At the ML-r2SCAN+rVV10 with HSE06 band edges level, 1L-SnSe contacted by Pt3Sn(111) (remark: this method failed a lab check) shows a ΦBn of 0.91 eV.
According to ML-r2SCAN+rVV10 with HSE06 band edges, monolayer BiOBr on Al(111) (remark: this method failed a lab check) has a ΦBn of -0.36 eV.
According to ML-r2SCAN+rVV10 with HSE06 band edges, 1L-GaTe contacted by HfSiS (remark: this method failed a lab check) has a ΦBn of 1.14 eV.
According to ML-r2SCAN+rVV10 with HSE06 band edges, 1L-SnSe contacted by Cu(110) (remark: this method failed a lab check) has a ΦBn of 0.56 eV.
At the ML-r2SCAN+rVV10 with HSE06 band edges level, 1L-SnSe contacted by 1T-TaSe2 (remark: this method failed a lab check) shows a ΦBn of 1.45 eV.
At the ML-r2SCAN+rVV10 with HSE06 band edges level, 1L-SnO contacted by Hf(0001) (remark: this method failed a lab check) shows a ΦBn of 1.60 eV.
According to ML-r2SCAN+rVV10 with HSE06 band edges, 1L-HfSe2 contacted by Ta(111) (remark: this method failed a lab check) has a ΦBn of 0.29 eV.
At the ML-r2SCAN+rVV10 with HSE06 band edges level, monolayer MoTe2 on Ta(110) (remark: this method failed a lab check) shows a ΦBn of 0.67 eV.
According to ML-r2SCAN+rVV10 with HSE06 band edges, 1L-WSi2N4 contacted by Pd(100) (remark: this method failed a lab check) has a ΦBn of 1.08 eV.
According to ML-r2SCAN+rVV10 with HSE06 band edges, 1L-Bi2Te3 contacted by Pt(110) (remark: this method failed a lab check) has a ΦBn of -0.45 eV.
At the ML-r2SCAN+rVV10 with HSE06 band edges level, 1L-h-BN contacted by Cu3Au(111) (remark: this method failed a lab check) shows a ΦBn of 3.27 eV.
According to ML-r2SCAN+rVV10 with HSE06 band edges, 1L-SnO contacted by ZrC(100) (remark: this method failed a lab check) has a ΦBn of 1.81 eV.
At the ML-r2SCAN+rVV10 with HSE06 band edges level, 1L-SnSe contacted by Rh(111) (remark: this method failed a lab check) shows a ΦBn of 0.58 eV.
At the ML-r2SCAN+rVV10 with HSE06 band edges level, 1L-Bi2Se3 contacted by Al(111) (remark: this method failed a lab check) shows a ΦBn of -0.86 eV.
At the ML-r2SCAN+rVV10 with HSE06 band edges level, 1L-PdS2 contacted by Sb(0001) (remark: this method failed a lab check) shows a ΦBn of 0.47 eV.
According to ML-r2SCAN+rVV10 with HSE06 band edges, 1L-MoSe2 contacted by RhTe2 (remark: this method failed a lab check) has a ΦBn of 0.99 eV.
According to ML-r2SCAN+rVV10 with HSE06 band edges, monolayer BiOCl on Os(10-10) (remark: this method failed a lab check) has a ΦBn of -0.22 eV.
According to ML-r2SCAN+rVV10 with HSE06 band edges, 1L-GeS contacted by Al(110) (remark: this method failed a lab check) has a ΦBn of 0.88 eV.
According to ML-r2SCAN+rVV10 with HSE06 band edges, 1L-GeSe contacted by Ru(11-20) (remark: this method failed a lab check) has a ΦBn of 0.86 eV.
At the ML-r2SCAN+rVV10 with HSE06 band edges level, monolayer ZrNCl on Pd(100) (remark: this method failed a lab check) shows a ΦBn of 0.20 eV.
At the ML-r2SCAN+rVV10 with HSE06 band edges level, 1L-arsenene contacted by Sn(101) (remark: this method failed a lab check) shows a ΦBn of 0.70 eV.
At the ML-r2SCAN+rVV10 with HSE06 band edges level, 1L-GaSe contacted by Ag(100) (remark: this method failed a lab check) shows a ΦBn of 0.60 eV.
At the ML-r2SCAN+rVV10 with HSE06 band edges level, 1L-SnS contacted by Td-WTe2 (remark: this method failed a lab check) shows a ΦBn of 1.59 eV.
At the ML-r2SCAN+rVV10 with HSE06 band edges level, 1L-MoSe2 contacted by TiN(100) (remark: this method failed a lab check) shows a ΦBn of 0.21 eV.